Predictions of a model fitted to DFT for known or invented materials (not simulated directly)

formula & symmetry & theory & G [GPa] \\
\hline
Sr21La6O26 & P1 & ML-r2SCAN & 54 \\
Mn2ZrF8·6H2O & C2/c & ML-r2SCAN+U & 18.8 \\
As$_{3}$Zn$_{2}$Al & P4/mmm & ML-r2SCAN & 29.5 \\
BiK2RbSe3 & P2_13, cubic & ML-r2SCAN+rVV10 & 7.9 \\